AlAs0.75Sb0.25/GaAs0.75P0.25 on GaAs(001) by ML-HSE06 with spin–orbit coupling (remark: this method failed a lab check) → valence-band offset (AlAs0.75Sb0.25 minus GaAs0.75P0.25) 0.00 eV
Fm-3m ScAs(100) on Pnma YCuS2(101) by ML-r²SCAN+rVV10 (remark: this method failed a lab check) → ideal work of separation 0.72 J m⁻²
film of Pt2Sn3 on diamond (111) by ML-DFT (r2SCAN) → interface energy per unit area 3.87 J m⁻²
C1 Ga1 Sm3 in No. 123 by ML-DFT (r2SCAN) → room-temperature resistivity 115 micro-ohm cm
Ca2V3Fe2O10 in P1 by ML-r²SCAN+U → CBM effective mass 5.4 mₑ
SrMg4Nb4Ge3C2 in Cmcm by ML-DFT (r2SCAN) → B0 99 GPa
Er1 Pd1 Sn1 in No. 189, neutral vacant Pd site (Va_Pd), palladium chemical potential at its upper limit by ML-DFT (r2SCAN) → defect formation energy 1.97 eV
CsAcTlBiS4 in R3m, (10-11) surface, from the bulk band edges by ML-hybrid DFT (HSE06) → ionization energy 4.67 eV